Surrogate-model predictions

Formula; Symmetry; System; Method; Result
o-HfO2; Pca21; Hf-site Ti paired with a H interstitial; ML-estimated HSE06 hybrid DFT; binding energy (positive if they attract) (between neutral defects) 2.26 eV
monoclinic ZrO2; -; Zr-site In paired with Zr-site Ti; estimated HSE06 hybrid DFT; binding energy (positive if they attract) (Fermi level at the conduction band's bottom) -0.23 eV
sinoite (Si2N2O); -; Si-site Ta paired with O-site Te; estimated HSE06 hybrid DFT; binding energy (positive if they attract) (Ta_Si(+1) + Te_O(+2) → Ta_Si–Te_O(+3)) -0.14 eV
BN; F-43m; B-site Nb paired with a Cl interstitial; ML-estimated HSE06 hybrid DFT; binding energy (positive if they attract) (between neutral defects) 2.06 eV